interface of ZnCdTe (Zn content 50%) with HgMgSe (Hg content 18.75%), coherently strained to (001)-oriented InP
functional: ML-HSE06+SOC
remark: this method failed a lab check
conduction band lineup (Hg0.1875Mg0.8125Se measured from Zn0.5Cd0.5Te): -0.60 eV

interface of AlGaAs (Al content 87.5%) with SiGe (Ge content 93.75%), coherently strained to (110)-oriented Ge
functional: ML-HSE06+SOC
remark: this method failed a lab check
conduction band lineup (Si0.0625Ge0.9375 measured from Al0.875Ga0.125As): -0.09 eV

interface of MgSTe (Te content 68.75%) with ZnCdTe (Zn content 6.25%), coherently strained to (001)-oriented MgS0.3125Te0.6875
functional: ML-HSE06+SOC
remark: this method failed a lab check
conduction band lineup (Zn0.0625Cd0.9375Te measured from MgS0.3125Te0.6875): -0.70 eV

Ge/Al0.375Ga0.625As on GaAs(001)
functional: ML-HSE06+SOC
remark: this method failed a lab check
conduction band lineup (Al0.375Ga0.625As measured from Ge): 0.25 eV

interface of In0.125Ga0.875As0.625Sb0.375 with InAlAs (In content 56.25%), coherently strained to (001)-oriented GaSb
functional: ML-HSE06+SOC
remark: this method failed a lab check
conduction band lineup (In0.5625Al0.4375As measured from In0.125Ga0.875As0.625Sb0.375): 0.23 eV

interface of InAs with In0.25Al0.75As0.25Sb0.75, coherently strained to (110)-oriented InAs
functional: ML-HSE06+SOC
remark: this method failed a lab check
conduction band lineup (In0.25Al0.75As0.25Sb0.75 measured from InAs): 1.36 eV

interface of AlAsSb (Sb content 37.5%) with InAlAs (In content 68.75%), coherently strained to (001)-oriented InP
functional: ML-HSE06+SOC
remark: this method failed a lab check
conduction band lineup (In0.6875Al0.3125As measured from AlAs0.625Sb0.375): -0.56 eV

interface of CdSe with Zn0.5Cd0.5S0.125Se0.125Te0.75, coherently strained to (001)-oriented CdS0.625Te0.375
functional: ML-HSE06+SOC
remark: this method failed a lab check
conduction band lineup (Zn0.5Cd0.5S0.125Se0.125Te0.75 measured from CdSe): 0.68 eV

interface of AlAsSb (Sb content 75%) with In0.75Al0.1875Ga0.0625As0.75Sb0.25, coherently strained to (001)-oriented InP
functional: ML-HSE06+SOC
remark: this method failed a lab check
conduction band lineup (In0.75Al0.1875Ga0.0625As0.75Sb0.25 measured from AlAs0.25Sb0.75): -0.72 eV

interface of AlGaN (Al content 12.5%) with In0.0625Al0.3125Ga0.625N, coherently strained to (10−10)-oriented AlN
functional: ML-HSE06+SOC
remark: this method failed a lab check
conduction band lineup (In0.0625Al0.3125Ga0.625N measured from Al0.125Ga0.875N): -0.01 eV

interface of In0.0625Al0.3125Ga0.625N with AlGaN (Al content 18.75%), coherently strained to (0001)-oriented Al0.8125Ga0.1875N
functional: ML-HSE06+SOC
remark: this method failed a lab check
conduction band lineup (Al0.1875Ga0.8125N measured from In0.0625Al0.3125Ga0.625N): 0.08 eV

interface of InAlN (In content 12.5%) with InAlN (In content 6.25%), coherently strained to (0001)-oriented GaN
functional: ML-HSE06+SOC
remark: this method failed a lab check
conduction band lineup (In0.0625Al0.9375N measured from In0.125Al0.875N): 0.37 eV